Machine-learning estimates for real and hypothetical materials (not first-principles results):

| formula | space group | system | theory | remark | result |
|---|---|---|---|---|---|
| Ba5Zr3Te2S9 | C2 | (100) surface | ML-r2SCAN+rVV10 | - | surface energy 0.52 J/m² |
| Pd3O2Se2 | #12 | - | ML-HSE06 hybrid DFT | - | estimated band gap 0.00 eV |
| LaMn4P12 | Im-3 | neutral P vacancy, P-rich | ML-r2SCAN meta-GGA | - | formation energy 1.76 eV |
| Cd2SnGeN4 | #31 | (210) surface plane | an ML model of the study of adsorption in HSE06 (starting from r2SCAN's structures) | - | adsorption energy of CO by HSE06 -1.04 eV |
| MnCoGa8 | #221 | - | ML-r2SCAN meta-GGA | - | formation energy -0.11 eV per atom |
| Sr3Ga2B9P7 | Pmmn | interstitial H | an ML model of the study of a defect (r2SCAN+rVV10, against HSE06's band edges) | further charges may be stable | defect's formation energy in mid-gap, under the growth that favours it 1.37 eV |
| Pt2HfS6 | P-31m | - | ML-HSE06 with spin-orbit coupling | - | estimated band gap 1.64 eV |
| potassium digermanate | #52 | - | ML-r2SCAN meta-GGA | - | hole mass 12.7 m_e |
| P2/c MgWO4(110) on Ia-3 Y2O3(110) | - | - | ML-r2SCAN+rVV10 | this method failed a lab check | work of separation 1.97 J/m² |
| Ca5Ge3/Si(100) interface, with Te segregation | - | - | ML-r2SCAN meta-GGA | - | interface energy -0.18 J/m² |
| film of Sb3Nb on amorphous HfO2 | - | - | ML-r2SCAN meta-GGA | a learned potential made the glass; this method failed a lab check | effective work function 4.59 eV |
| CsNdSe2 | #194 | - | ML-HSEsol | 4f levels left out | estimated band gap 2.61 eV |